Learned estimates of DFT results (not simulated directly):

Calculations on Sn(100) on GaN(11−20) (wurtzite structure) with ML-r²SCAN+rVV10 (remark: this method failed a lab check) yield a work of separation of 1.10 J m-2.
Calculations on KAsSe3 [R-3] with ML-hybrid DFT (HSE06) yield a predicted bandgap energy of 1.50 eV.
Calculations on K2ZnMo2O8 [P-4] with ML-DFT (r2SCAN) yield an ε_inf of 2.70.
Calculations on a Zn(10-10) contact to single-layer MoS2 with ML-r²SCAN+rVV10 yield an unrelaxed work of separation W_sep of 0.43 J m-2.
Calculations on tetragonal BiOF(001) on cubic BeSe(100), fit 2 with ML-r²SCAN+rVV10 with HSE06 band edges yield a valence band offset E_v(BiOF) − E_v(BeSe) of -3.18 eV.
Calculations on cubic TaC(100) on top of tetragonal BaS3(100) with ML-r²SCAN+rVV10 with HSE06 band edges (remark: this method failed a lab check) yield an n-type barrier height of 0.73 eV.
With ML-r²SCAN+rVV10, we obtain for Tl2MgS2 [Cmc21] an incompressibility of 26.2 GPa.
Calculations on Mg19Sc5Zn3Ga6Co3 [Amm2] with ML-DFT (r2SCAN) yield an incompressibility of 58 GPa.